Machine-learning estimates for possibly hypothetical materials

* In₀.₀₆₂₅Al₀.₅Ga₀.₄₃₇₅Sb–GaSb heterointerface, (001) orientation, at the in-plane lattice constant of Al₀.₄₃₇₅Ga₀.₅₆₂₅Sb: ML-HSE06+SOC (remark: this method failed a lab check) valence band lineup (In₀.₀₆₂₅Al₀.₅Ga₀.₄₃₇₅Sb measured from GaSb) -0.2 eV
* InP₀.₅₆₂₅As₀.₄₃₇₅–AlSb₀.₁₈₇₅As₀.₈₁₂₅ heterointerface, (001) orientation, at the in-plane lattice constant of InP: ML-HSE06+SOC (remark: this method failed a lab check) valence band lineup (InAs₀.₄₃₇₅P₀.₅₆₂₅ measured from AlAs₀.₈₁₂₅Sb₀.₁₈₇₅) 0.0 eV
* ZnTe₀.₈₁₂₅S₀.₁₈₇₅–GaSb₀.₆₈₇₅As₀.₃₁₂₅ heterointerface, (001) orientation, at the in-plane lattice constant of InP: ML-HSE06+SOC (remark: this method failed a lab check) valence band lineup (ZnS₀.₁₈₇₅Te₀.₈₁₂₅ measured from GaAs₀.₃₁₂₅Sb₀.₆₈₇₅) -0.7 eV
* Ga₀.₅₆₂₅In₀.₄₃₇₅As–Ga₀.₃₁₂₅In₀.₆₈₇₅P heterointerface, (001) orientation, at the in-plane lattice constant of GaAs: ML-HSE06+SOC (remark: this method failed a lab check) valence band lineup (In₀.₄₃₇₅Ga₀.₅₆₂₅As measured from In₀.₆₈₇₅Ga₀.₃₁₂₅P) 0.6 eV
* In₀.₇₅Al₀.₂₅As₀.₁₂₅P₀.₈₇₅–Ga₀.₁₂₅In₀.₈₇₅As heterointerface, (001) orientation, at the in-plane lattice constant of InP: ML-HSE06+SOC (remark: this method failed a lab check) valence band lineup (In₀.₇₅Al₀.₂₅As₀.₁₂₅P₀.₈₇₅ measured from In₀.₈₇₅Ga₀.₁₂₅As) -0.6 eV
* AlSb₀.₆₂₅As₀.₃₇₅–AlAs heterointerface, (001) orientation, at the in-plane lattice constant of GaAs: ML-HSE06+SOC (remark: this method failed a lab check) valence band lineup (AlAs₀.₃₇₅Sb₀.₆₂₅ measured from AlAs) 1.0 eV
* Hg₀.₄₃₇₅Zn₀.₀₆₂₅Cd₀.₅Te–GaSb heterointerface, (110) orientation, at the in-plane lattice constant of In₀.₅₆₂₅Ga₀.₄₃₇₅Sb: ML-HSE06+SOC (remark: this method failed a lab check) valence band lineup (Hg₀.₄₃₇₅Zn₀.₀₆₂₅Cd₀.₅Te measured from GaSb) -0.4 eV
* Cd₀.₁₂₅Zn₀.₈₇₅Se–Mg₀.₈₇₅Hg₀.₁₂₅S heterointerface, (001) orientation, at the in-plane lattice constant of GaAs: ML-HSE06+SOC (remark: this method failed a lab check) valence band lineup (Zn₀.₈₇₅Cd₀.₁₂₅Se measured from Hg₀.₁₂₅Mg₀.₈₇₅S) 1.2 eV
* Ge₀.₂₁₈₇₅Si₀.₇₈₁₂₅–ZnTe₀.₅₆₂₅S₀.₄₃₇₅ heterointerface, (001) orientation, at the in-plane lattice constant of Si₀.₅Ge₀.₅: ML-HSE06+SOC (remark: this method failed a lab check) valence band lineup (Si₀.₇₈₁₂₅Ge₀.₂₁₈₇₅ measured from ZnS₀.₄₃₇₅Te₀.₅₆₂₅) 0.2 eV
* GaP0.5Sb0.5/AlAs on In0.3125Ga0.6875As(110): ML-HSE06+SOC (remark: this method failed a lab check) valence band lineup (GaP₀.₅Sb₀.₅ measured from AlAs) 0.8 eV
* Zn₀.₅₆₂₅Cd₀.₄₃₇₅S₀.₄₃₇₅Se₀.₅₆₂₅–MgS₀.₈₁₂₅Se₀.₁₂₅Te₀.₀₆₂₅ heterointerface, (001) orientation, at the in-plane lattice constant of GaAs: ML-HSE06+SOC (remark: this method failed a lab check) valence band lineup (Zn₀.₅₆₂₅Cd₀.₄₃₇₅S₀.₄₃₇₅Se₀.₅₆₂₅ measured from MgS₀.₈₁₂₅Se₀.₁₂₅Te₀.₀₆₂₅) 0.5 eV
* Zn₀.₈₁₂₅Hg₀.₁₈₇₅Se–Hg₀.₆₂₅Cd₀.₃₁₂₅Mg₀.₀₆₂₅S heterointerface, (110) orientation, at the in-plane lattice constant of Si₀.₇₅Ge₀.₂₅: ML-HSE06+SOC (remark: this method failed a lab check) valence band lineup (Hg₀.₁₈₇₅Zn₀.₈₁₂₅Se measured from Hg₀.₆₂₅Cd₀.₃₁₂₅Mg₀.₀₆₂₅S) 0.3 eV
* In0.1875Al0.8125As0.4375Sb0.5625/Al0.25Ga0.75As0.3125Sb0.6875 on In0.25Al0.75As(001): ML-HSE06+SOC (remark: this method failed a lab check) valence band lineup (In₀.₁₈₇₅Al₀.₈₁₂₅As₀.₄₃₇₅Sb₀.₅₆₂₅ measured from Al₀.₂₅Ga₀.₇₅As₀.₃₁₂₅Sb₀.₆₈₇₅) -0.3 eV
* Ga₀.₂₅Al₀.₇₅P–Ga₀.₅₆₂₅Al₀.₄₃₇₅As heterointerface, (001) orientation, at the in-plane lattice constant of GaP: ML-HSE06+SOC (remark: this method failed a lab check) valence band lineup (Al₀.₇₅Ga₀.₂₅P measured from Al₀.₄₃₇₅Ga₀.₅₆₂₅As) -0.9 eV
* Hg₀.₃₇₅Zn₀.₀₆₂₅Cd₀.₅₆₂₅Se–AlAs heterointerface, (001) orientation, at the in-plane lattice constant of InP: ML-HSE06+SOC (remark: this method failed a lab check) valence band lineup (Hg₀.₃₇₅Zn₀.₀₆₂₅Cd₀.₅₆₂₅Se measured from AlAs) -0.1 eV
* In₀.₁₂₅Al₀.₅Ga₀.₃₇₅As–Hg₀.₁₈₇₅Mg₀.₈₁₂₅S₀.₆₈₇₅Se₀.₃₁₂₅ heterointerface, (001) orientation, at the in-plane lattice constant of GaAs: ML-HSE06+SOC (remark: this method failed a lab check) valence band lineup (In₀.₁₂₅Al₀.₅Ga₀.₃₇₅As measured from Hg₀.₁₈₇₅Mg₀.₈₁₂₅S₀.₆₈₇₅Se₀.₃₁₂₅) 1.5 eV